Estimated by a model fitted to DFT

[ML-predicted r2SCAN+rVV10] CuPd(110) on CaF2(111) (fluorite structure) (remark: this method failed a lab check: a work of adhesion's change between two substrates): interfacial work of separation = 0.53 J/m^2
[ML-predicted r2SCAN+rVV10] hexagonal molybdenum ditelluride (0001) deposited on rhombohedral KPrS2(10-14): interfacial work of separation = 0.32 J/m^2
[ML-predicted r2SCAN+rVV10] orthorhombic ruthenium diphosphide (010) deposited on orthorhombic silver sulfate (001): interfacial work of separation = 1.52 J/m^2
[ML-predicted r2SCAN+rVV10] hexagonal NdGa2(10-11) deposited on trigonal lanthanum oxysulfide (0001) (remark: this method failed a lab check: work of separation): interfacial work of separation = 1.13 J/m^2